Surrogate-model predictions

2H-WSe2 in P63/mmc, Cd_W-F_i pair
functional: estimated HSE06
binding energy for all-neutral constituents: 0.52 eV

anatase TiO2, Ga on Ti's site next to Hf on Ti's site
functional: ML-predicted HSE06
pair binding energy (Ga_Ti(0) + Hf_Ti(0) → Ga_Ti–Hf_Ti(0)): 0.03 eV

HfZrO4 in Pc, Be on Zr's site next to interstitial Be, an ordered alloy
functional: ML-predicted HSE06
remark: shallow levels aren't counted
+3/+2 level, VBM-referenced: 0.41 eV

wurtzite ZnO, La_Zn-Li_Zn complex
functional: estimated HSE06
Fermi-level-dependent binding energy at the valence band's top: 0.51 eV

zinc-blende ZnS, nearest-neighbor pair of interstitial nitrogen and aluminum at a zinc site
functional: ML-HSE06
remark: shallow levels aren't counted
transition level below conduction band (+2/+1): 3.19 eV

cubic GaAs, La-on-Ga substitution with substitutional C on the Ga site as its nearest neighbour
functional: ML-estimated HSE06
binding energy of the -1 complex: 0.64 eV

zinc-blende InP in F-43m, F_i-H_i pair
functional: ML-estimated HSE06
binding energy (positive if they attract) (Fermi level at the valence band's top): 0.26 eV

LaAlO3 in R-3c, 0 state of Sn in interstitial configuration, rhombohedral
functional: ML-estimated r2SCAN
migration barrier: 0.96 eV